Surrogate-model predictions

ML-predicted HSE06 hybrid DFT run on diamond cubic Si, vanadium in an interstitial position complexed with a substitutional Ge atom finished: Eb (Ge_Si^0 + vanadium_i^0 ⇌ (Ge_Si–vanadium_i)^0, positive means attraction) = 0.03 eV
ML-HSE06 run on bulk hexagonal BN, nearest-neighbour configuration of As on the N sublattice and substitutional N on the B site finished: energy released by the reaction As_N(0) + N_B(+1) → As_N–N_B(+1) = 2.64 eV
ML-estimated HSE06 run on wurtzite GaN, Cl on the N sublattice next to In at a site normally held by Ga finished: complex binding energy with E_F at mid-gap = -0.05 eV
estimated HSE06 run on wurtzite AlN, interstitial Be next to interstitial H finished: binding energy for Be_i(0) + H_i(-1) → Be_i–H_i(-1) = 0.34 eV
ML-predicted HSE06 run on molybdenite (MoS2) (P63/mmc), 1NN complex of one C atom in place of a host S atom with an interstitial F atom finished: binding energy (positive if they attract) (between neutral defects) = 0.65 eV
estimated HSE06 run on corundum (Al2O3), Ba_Al-Li_i pair finished: stabilization energy of the pair in Ba_Al(+1) + Li_i(+1) → Ba_Al–Li_i(+2) = 0.25 eV
ML-HSE06 run on zinc-blende CdTe, first-neighbour pair formed by an interstitial K atom and substitutional Ta on the Cd site finished: binding energy (positive if they attract) (between neutral defects) = -0.24 eV
surrogate HSE06 run on cubic CaF2, Al on Ca's site next to interstitial Cu finished: stabilization energy of the pair in Al_Ca(+1) + Cu_i(+1) → Al_Ca–Cu_i(+2) = 0.3 eV
ML-estimated HSE06 run on low quartz (SiO2), substitutional Lu on the Si site paired with substitutional Y on the Si site at nearest-neighbour distance finished: association energy for Lu_Si(-1) + Y_Si(0) → Lu_Si–Y_Si(-1) = 0.82 eV
ML-HSE06 run on bixbyite In2O3 (Ia-3), Be_i-Cu_i pair finished: binding energy (positive if they attract) (Be_i(+2) + Cu_i(+1) + 2 e⁻ → Be_i–Cu_i(+1)) = -0.05 eV
ML-HSE06 run on m-HfO2, La occupying one Hf site immediately neighbouring the Fe_Hf substitutional defect finished: pair binding energy at total charge +1 = 0.71 eV
ML-HSE06 run on zinc-blende ZnTe, nearest-neighbour pair of the Zn vacancy and a single O atom replacing Te finished: neutral complex dissociation energy = 0.47 eV